# A fitted model's guesses for materials that may not exist (not first-principles results)

Task: estimate the ML-r2SCAN result for CaLaIr$_4$Sn$_2$ (P-6m2).
Answer: ρλ 17.4 ×10⁻¹⁶ Ω m²

Q: What does ML-r2SCAN give for PtZn2 (Fm-3m)?
A: The ρλ is 10.1 ×10⁻¹⁶ Ω m².

Task: estimate the ML-r2SCAN result for In3N (R3m).
Answer: ρλ 17.5 ×10⁻¹⁶ Ω m²

Task: estimate the ML-r2SCAN result for La$_2$Ru$_2$Te (P6$_3$/mmc).
Answer: ρλ 47.5 ×10⁻¹⁶ Ω m²

Task: estimate the ML-r2SCAN result for BaSrNi$_4$As$_4$ (I4/mmm).
Answer: ρλ 12.9 ×10⁻¹⁶ Ω m²

Q: What does ML-r2SCAN give for Pt$_5$AgSn (Pmm2)?
A: The ρλ is 10.8 ×10⁻¹⁶ Ω m².

Task: estimate the ML-r2SCAN result for HfRh$_4$Zn$_3$ (P4/mmm).
Answer: ρλ 14.5 ×10⁻¹⁶ Ω m²

Q: What does ML-r2SCAN give for Ti$_4$VPtS$_8$ (C2/m)?
A: The ρλ is 32.4 ×10⁻¹⁶ Ω m².

Task: estimate the ML-r2SCAN result for Mg$_3$Ga$_5$Co$_3$Ni$_5$ (Cmcm).
Answer: ρλ 18.7 ×10⁻¹⁶ Ω m²

Q: What does ML-r2SCAN give for Ti$_4$Al$_3$ (P6/mmm)?
A: The ρλ is 15.8 ×10⁻¹⁶ Ω m².

Task: estimate the ML-r2SCAN result for MgPd$_5$As (P4/mmm).
Answer: ρλ 18.3 ×10⁻¹⁶ Ω m²

Q: What does ML-r2SCAN+rVV10 give for AlGaCu2Ge2P6 (P2)?
A: The ρλ is 32.8 ×10⁻¹⁶ Ω m².

Q: What does ML-r2SCAN give for Pr5Ni2Pt (I4/mcm)?
A: The ρλ is 24.1 ×10⁻¹⁶ Ω m².

Q: What does ML-r2SCAN give for Fe$_4$CoNi$_2$PdRh$_2$ (P-42m)?
A: The ρλ is 10.7 ×10⁻¹⁶ Ω m².

Task: estimate the ML-r2SCAN result for Ca$_2$BaAg$_3$ (P4/mmm).
Answer: ρλ 13.2 ×10⁻¹⁶ Ω m²

Task: estimate the ML-r2SCAN result for YScIrMn (F-43m).
Answer: ρλ 15.6 ×10⁻¹⁶ Ω m²

Q: What does ML-r2SCAN give for LaCu$_3$Al$_5$ (Cmcm)?
A: The ρλ is 21.4 ×10⁻¹⁶ Ω m².

Q: What does ML-r2SCAN give for Nb$_6$O$_{13}$ (C2/m)?
A: The ρλ is 56.5 ×10⁻¹⁶ Ω m².

Q: What does ML-r2SCAN+rVV10 give for NiTeWSe5 (P4/nmm)?
A: The ρλ is 61.1 ×10⁻¹⁶ Ω m².

Task: estimate the ML-r2SCAN result for BaPdSi$_2$ (Cmcm).
Answer: ρλ 16.2 ×10⁻¹⁶ Ω m²

Task: estimate the ML-r2SCAN+rVV10 result for Ti2SnBi2 (P21/m).
Answer: ρλ 27.6 ×10⁻¹⁶ Ω m²

Q: What does ML-r2SCAN give for Ca$_2$Ge$_2$As$_5$Au$_7$ (Amm2)?
A: The ρλ is 32.7 ×10⁻¹⁶ Ω m².

Q: What does ML-r2SCAN give for SnRhS (Pnma)?
A: The ρλ is 27.6 ×10⁻¹⁶ Ω m².

Q: What does ML-r2SCAN give for Zr$_2$Mn$_2$As$_2$P$_3$Au$_2$ (P6$_3$/mmc)?
A: The ρλ is 32.8 ×10⁻¹⁶ Ω m².

Q: What does ML-r2SCAN give for HfScMg$_2$ (P4/mmm)?
A: The ρλ is 16.1 ×10⁻¹⁶ Ω m².

Q: What does ML-r2SCAN give for Sr$_2$InSn$_7$ (P-4m2)?
A: The ρλ is 19.8 ×10⁻¹⁶ Ω m².

Q: What does ML-r2SCAN+rVV10 give for Au2RuSe3 (P-1)?
A: The ρλ is 86 ×10⁻¹⁶ Ω m².

Q: What does ML-r2SCAN+rVV10 give for Y$_4$GeSb$_2$Te (P2/m)?
A: The ρλ is 76 ×10⁻¹⁶ Ω m².

Task: estimate the ML-r2SCAN result for Ni2In2Ga (P-3m1).
Answer: ρλ 14.3 ×10⁻¹⁶ Ω m²

Task: estimate the ML-r2SCAN result for RhPd5Mn6 (Cmmm).
Answer: ρλ 20.8 ×10⁻¹⁶ Ω m²

Q: What does ML-r2SCAN give for GaNb$_2$S$_4$ (Imm2)?
A: The ρλ is 34.7 ×10⁻¹⁶ Ω m².

Task: estimate the ML-r2SCAN result for LaIrY (R-3c).
Answer: ρλ 15.5 ×10⁻¹⁶ Ω m²